Calculated results with some random noise added

zinc-blende gallium arsenide [No. 216], pair made of substitutional Te on the As site and substitutional In on the Ga site by approximate hybrid DFT (HSE06) => association energy ((In$_\text{Ga}$–Te$_\text{As}$) (q = +1) formed from In$_\text{Ga}$ (q = 0) + Te$_\text{As}$ (q = +1), positive = bound) -0.12 eV
beta-silicon nitride, pair made of a missing N atom and substitutional Ge on the Si site by approximate hybrid DFT (HSE06) => (+/0) donor level above the valence band 2.78 eV
wurtzite gallium nitride, Fe$_\text{i}$ migration, charge state +2, unpaired electrons: 4 by approximate DFT (r2SCAN) => 2D migration barrier in the (0 0 1) plane 0.97 eV
rhombohedral lanthanum aluminate, pair made of the H interstitial and the H interstitial by approximate hybrid DFT (HSE06) => association energy ((H$_\text{i}$–H$_\text{i}$) (q = +2) formed from H$_\text{i}$ (q = +1) + H$_\text{i}$ (q = +1), positive = bound) -0.6 eV
La2O3 [P-3m1], Pd migration by the interstitial mechanism, hexagonal, charge 0 by approximate DFT (r2SCAN) => 2D migration barrier in the (0 0 1) plane 0.02 eV
C [Fd-3m], As on C's site next to As on C's site by approximate hybrid DFT (HSE06) (remark: As_C–As_C(-1) has rearranged away from the named sites; the host may rearrange around As_C–As_C(-1); As_C–As_C(-1) may not be converged) => association energy ((As$_\text{C}$–As$_\text{C}$) (q = -1) formed from As$_\text{C}$ (q = 0) + As$_\text{C}$ (q = 0) + e⁻, positive = bound) 1.89 eV
germanium-I, pair made of Sn on a lattice site and N on a lattice site by approximate hybrid DFT (HSE06) => association energy ((N$_\text{Ge}$–Sn$_\text{Ge}$) (q = 0) formed from N$_\text{Ge}$ (q = 0) + Sn$_\text{Ge}$ (q = 0), positive = bound) 0.32 eV
cuprite cuprous oxide, He$_\text{i}$ migration, charge state 0 by approximate hybrid DFT (HSE06) => 3D migration barrier 0 eV
monoclinic IGZO [No. 10], pair made of the F interstitial and substitutional Li on the Zn site, ordered arrangement of the alloy atoms by approximate hybrid DFT (HSE06) (remark: Li_Zn–F_i(0) can rearrange into a lower defect; Li_Zn–F_i can rearrange into a lower defect) => (0/−) acceptor level above the valence band 1.03 eV
monoclinic ZrO2 [P21/c], C on O's site next to Si on Zr's site by approximate hybrid DFT (HSE06) => (4+/3+) transition level above the valence band 2.38 eV
low quartz (silica), pair made of substitutional S on the O site and substitutional P on the Si site by approximate hybrid DFT (HSE06) => (+/−) transition level above the valence band 5.2 eV
orthorhombic disilicon dinitride oxide, Li$_\text{i}$ migration, charge state +1 by approximate DFT (r2SCAN) => migration barrier E$_{m}$ in the [0 0 1] direction 0.03 eV
tetragonal hafnium silicate [No. 141], pair made of substitutional Ti on the Hf site and a Si antisite on the Hf site by approximate hybrid DFT (HSE06) => association energy ((Si$_\text{Hf}$–Ti$_\text{Hf}$) (q = 0) formed from Si$_\text{Hf}$ (q = 0) + Ti$_\text{Hf}$ (q = 0), positive = bound) 0.65 eV
bixbyite yttrium oxide, Ag$_\text{i}$ migration, charge state +1 by approximate DFT (r2SCAN) => 3D migration barrier 0.75 eV
Ga2O3 [C2/m], Mn migration by the interstitial mechanism, β-phase, charge +2, unpaired electrons: 5 by approximate hybrid DFT (HSE06) => migration barrier E$_{m}$ in the [0 1 0] direction 0.57 eV
zinc-blende cadmium telluride, pair made of substitutional As on the Te site and substitutional Ag on the Cd site by approximate hybrid DFT (HSE06) => (−/2−) double acceptor level above the valence band 1.1 eV